Surrogate-model predictions

Q: What does ML-predicted HSE06 give for chlorine on the nitrogen site next to lithium substituting for gallium in wurtzite GaN (remark: shallow levels aren't counted)?
A: The +1/0 level, VBM-referenced is 0.36 eV.

Q: What does ML-estimated HSE06 give for the Na_Ga-Ti_Ga complex in ZB GaAs (remark: shallow levels aren't counted)?
A: The thermodynamic -1/-2 level above the valence band is 1.31 eV.

Q: What does ML-HSE06 give for the S-on-O substitution directly beside B occupying one Hf site in monoclinic HfO2 (remark: shallow levels aren't counted)?
A: The thermodynamic -1/-2 level above the valence band is 5.5 eV.

Q: What does estimated HSE06 give for the 1NN complex of a single N interstitial with Li occupying one Ga site in β-Ga2O3 (remark: shallow levels aren't counted)?
A: The E(+2/+1) − E_VBM is 0.85 eV.

Q: What does estimated HSE06 give for a complex of Ag substituting for Zn and a vacant O site in wurtzite ZnO (remark: shallow levels aren't counted)?
A: The transition level for +2/+1 relative to the VBM is 0.17 eV.

Q: What does estimated HSE06 give for a Ga atom occupying a Ge site paired with S substituting for O in quartz-type GeO2 (remark: shallow levels aren't counted)?
A: The energy of the +3/+1 transition above the valence band top is 1.31 eV.

Task: estimate the surrogate HSE06 result for substitutional Br on the C sublattice next to O substituting for C in 4H-SiC (remark: shallow levels aren't counted).
Answer: energy of the +1/0 transition above the valence band top 2.66 eV

Q: What does ML-estimated HSE06 give for the Ag_Cd-W_Cd complex in zinc-blende CdTe (space group F-43m) (remark: shallow levels aren't counted)?
A: The 0/-1 level relative to the VBM is 1.28 eV.